ordered Ba$_{0.5}$Sr$_{0.5}$Al$_{2}$O$_{4}$ [Imm2], at 300 kelvin | ML-r²SCAN | isotopically pure lattice thermal conductivity 4.0 W/(m K)
CsTlAg$_{2}$Mn$_{6}$Te$_{8}$ [Pmc2$_{1}$], at 300 kelvin | ML-r2SCAN+rVV10 | isotopically pure lattice thermal conductivity 0.307 W/(m K)
Zn$_{2}$InAlSeS$_{4}$ [R3m], temperature: 300 | ML-r²SCAN | mean lattice thermal conductivity with one isotope of each element at 300 K by the Boltzmann equation in r2SCAN 9.3 W/(m K)
Be$_{3}$TeSe$_{2}$ [P3$_{1}$], temperature: 300 | ML-r2SCAN+rVV10 | mean lattice thermal conductivity with one isotope of each element at 300 K by the Boltzmann equation in r2SCAN 56 W/(m K)